Estimates for ideal, clean interfaces

1. ScTe(10-13) on top of Fe3Al(111): ML-r2SCAN+rVV10 work of separation 2.5 J/m²
2. LuPd(100) on top of CaWO4(001): ML-r2SCAN+rVV10 (remark: this method failed a lab check: work of separation) work of separation 1.7 J/m²
3. Sc(0001)/polar orthorhombic hafnia-structured ZrO2(100): ML-r2SCAN+rVV10 (remark: this method failed a lab check: a work of adhesion's change between two substrates) work of separation 2.7 J/m²
4. Dy(0001) on top of Ti3SiC2(10-12): ML-r2SCAN+rVV10 work of separation 3.1 J/m²
5. PtSe2(0001) on top of Ag2BaS2(0001): ML-r2SCAN+rVV10 (remark: this method failed a lab check: work of separation) work of separation 0.6 J/m²
6. PtS(100) on top of InSe(0001) (P6_3/mmc): ML-r2SCAN+rVV10 work of separation 0.7 J/m²
7. SrGd2O4(001) on top of CdAs2O6(10-10): ML-r2SCAN+rVV10 work of separation 1.8 J/m²
8. Rh(111) on ZrO2(111) (baddeleyite structure): ML-r2SCAN+rVV10 (remark: this method failed a lab check: a work of adhesion's change between two substrates) work of separation 1.4 J/m²
9. AuZn(100) on top of Er(10-11): ML-r2SCAN+rVV10 work of separation 3.4 J/m²
10. ZrN(100) on top of Ag(100): ML-r2SCAN+rVV10 work of separation 1.7 J/m²
11. Pm-3m YAg(111) on Fm-3m NbC(100): ML-r2SCAN+rVV10 work of separation 2.1 J/m²
12. I4/mmm MoSi2(110) on P-3m1 Er2O2Se(0001): ML-r2SCAN+rVV10 (remark: this method failed a lab check: work of separation) work of separation 1.3 J/m²